Neural-network predictions (not simulated directly).

According to ML-r²SCAN+rVV10, Au(111) on a ZrC(001) substrate (remark: this method failed a lab check) has a work of separation of 2.03 J m⁻².

At the ML-HSE06 hybrid DFT level, SrY2Se3 in Immm shows a predicted energy band gap of 0.00 eV.

At the ML-r2SCAN meta-GGA level, Ni3Ga3Al in R3m shows a compression modulus of 148 GPa.

At the ML-r2SCAN meta-GGA level, Nb$_{8}$C$_{11}$As$_{5}$ in Pmm2, no. 25 shows a formation energy per atom of -0.38 eV atom⁻¹.

According to ML-r²SCAN+U, MgNiO$_{4}$ in C222$_{1}$, no. 20 has a predicted energy band gap of 0.81 eV.

According to ML-r2SCAN meta-GGA, a-SiO$_{2}$/(Sr,Hg)O$_{x}$/a-HfO$_{2}$ (Sr:Hg = 75:25 in the interlayer) (remark: a learned potential made the glass; this method failed a lab check; the HfO2 is largely crystalline) has a shift in threshold voltage of -1.199 V.

According to ML-r2SCAN meta-GGA, Ba$_{2}$CuGe$_{2}$O$_{7}$ in C2/c, no. 15 has a formation energy per atom of -2.20 eV atom⁻¹.

According to ML-r2SCAN meta-GGA, Cs$_{3}$TaO$_{4}$ in Pnma, no. 62 has a r2SCAN electronic dielectric constant of 2.82.

According to ML-r²SCAN+rVV10, amorphous Ag37P63 (remark: a learned potential made the glass) has a per-atom formation energy of 0.15 eV atom⁻¹.

At the ML-r²SCAN+rVV10 level, amorphous Bi$_{16.8}$Hf$_{12.7}$B$_{11.8}$Ti$_{4.1}$O$_{10.9}$N$_{43.7}$ (remark: a learned potential made the glass) shows a mass per unit volume of 7.74 g/cc.

At the ML-r²SCAN+rVV10 level, CsSbTe$_{3}$ in P2/m, no. 10 shows a rigidity modulus of 9.2 GPa.

According to an ML model of a dielectric-dependent hybrid+SOC, the YScO$_{3}$/CaHfO$_{3}$ heterojunction, strained to CaZrO$_{3}$ (001) (remark: this method failed a lab check) has a valence band offset ΔE$_{v}$ (positive if lower in CaHfO$_{3}$) of 0.59 eV.